A fitted model's guesses for possibly hypothetical materials.

| compound | symmetry | case | functional | remark | result |
|---|---|---|---|---|---|
| crystalline Mo3WC4 on amorphous HfSiO4 | - | - | ML-r²SCAN | a learned potential made the glass; this method failed a lab check | effective work function 4.58 eV |
| (Hf0.71Si0.22Zr0.07)O2 glass | - | - | ML-r2SCAN+rVV10 | a learned potential made the glass | mass density 7.58 g cm⁻³ |
| LaCu3AgIr2 | Cm | - | ML-r²SCAN | - | estimated band gap 0.00 eV |
| BaTi2Te5 | No. 164 | - | ML-r²SCAN | - | E_form -1.07 eV atom⁻¹ |
| Ca4YZn9GaGeO18 (11-1) | No. 5 | - | ML-r²SCAN | - | surface energy per unit area 1.09 J m⁻² |
| β-Ta2N(10-10)/cubic PbF2(110) contact, lattice match 4 | - | - | ML-r2SCAN+rVV10 with HSE06 band edges | this method failed a lab check | n-type barrier height 1.60 eV |
| cubic CoAl2O4(100)/trigonal SrMg2N2(0001) interface | - | - | ML-r2SCAN+rVV10 with HSE06 band edges | - | valence band step from SrMg2N2 to CoAl2O4 -1.60 eV |
| interface between CuPd(110) and CdF2(111) (fluorite type) | - | - | ML-r2SCAN+rVV10 with HSE06 band edges | - | n-type barrier height 0.77 eV |
| In0.3125Ga0.6875As0.5P0.5/InxAl1−xAs (x = 0.6875) interface (substrate: InP(110)) | - | - | ML-HSE06+SOC | this method failed a lab check | conduction band step from In0.3125Ga0.6875As0.5P0.5 to In0.6875Al0.3125As 0.19 eV |
| Mg35Cu2O37 | No. 221 | - | ML-r2SCAN+U and HSE06 | - | static ε_r 10.2 |
| Lu6N3Se14 | No. 143 | - | ML-HSE | - | estimated band gap 0.09 eV |
| ZrMn4CoF16 | No. 148 | - | ML-r2SCAN+U | - | estimated band gap 1.56 eV |
| Ca3Y4Bi2Te6F12 | C2/c | - | ML-HSE | - | estimated band gap 1.53 eV |
| RbBeInSe3 | No. 63 | - | ML-r²SCAN | - | E_form -0.98 eV atom⁻¹ |
| CdZn2Be2S5 | No. 5 | phosphorus-for-sulfur substitution (P_S) | an ML model of the study of a defect (r2SCAN+rVV10, against HSE06's band edges, with one trapped carrier's self-interaction removed) | further charges may be stable | formation energy of the defect with the Fermi level at mid-gap, under growth conditions that favour it 0.72 eV |
| gallium-germanium-arsenic-selenium glass (9 at.% Ga, 25 at.% Ge, 17 at.% As and 49 at.% Se) | - | - | ML-r2SCAN with HSE06's shift | a learned potential made the glass; this method failed a lab check | estimated E_Tauc 1.25 eV |
| Ti2TaCo2 | No. 71 | - | ML-r²SCAN | - | ħω_p 3.83 eV |
| HfAl3–AlSb(001) interface | - | - | ML-r2SCAN with HSE06 band edges | this method failed a lab check | n-type barrier height 0.87 eV |
| Gd4N2Te3 | No. 9 | - | ML-r²SCAN | - | bulk modulus 56 GPa |
| Ta3Sn–AlN(0001) interface | - | - | ML-r2SCAN with HSE06 band edges | this method failed a lab check | n-type barrier height 2.43 eV |
| AgV2SiP4 | No. 42 | - | ML-r²SCAN | - | G 69 GPa |
| Fe2B–Si(110) interface | - | - | ML-r²SCAN | - | interfacial energy γ 2.18 J m⁻² |
| MgPdCd | No. 194 | interchange of one Pd atom and one Mg atom, charge: 0 | ML-r²SCAN | - | antisite pair formation energy (nearby sites) 1.18 eV |
| Zn2Ge2Sb3As | C2 | - | ML-r2SCAN+rVV10 | - | isotopically pure average lattice thermal conductivity at room temperature (r2SCAN, BTE) 13.8 W/(m·K) |
| a-Sr0.9Lu0.1O0.64N0.27/GaN | - | - | ML-r2SCAN with hybrid band edges | a learned potential made the glass; this method failed a lab check | conduction-edge offset (Sr0.9Lu0.1O0.64N0.27 relative to GaN) 0.16 eV |
| amorphous As11Si7Se68In14 | - | - | ML-r2SCAN+rVV10 | a learned potential made the glass | E 18.7 GPa |
| palladium (Pd) | No. 194 | dilute Mg dopant | ML-r²SCAN | - | solution energy relative to the elemental solute -2.14 eV |
| Ba7Zr(BO3)6 | No. 148 | terbium-for-barium substitution (Tb_Ba), growth conditions giving the lowest defect formation energy | ML-r2SCAN with HSE06 band edges | further charges may be stable | midgap formation energy -0.63 eV |
| Hg0.4375Cd0.5625S0.8125Te0.1875/Ge interface (substrate: Si(001)) | - | - | ML-HSE06+SOC | this method failed a lab check | conduction band step from Hg0.4375Cd0.5625S0.8125Te0.1875 to Ge 0.86 eV |
| NdSBr | No. 129 | - | ML-r²SCAN | - | bulk modulus 56 GPa |
| H impurity in Ti at T = 650 K | - | - | ML-r²SCAN | - | free energy of grain boundary segregation 0.01 eV |
| Ca2Cu7Al3 | P2/m | - | ML-r²SCAN | - | electron-phonon resistivity at 300 K 11.5 μΩ cm |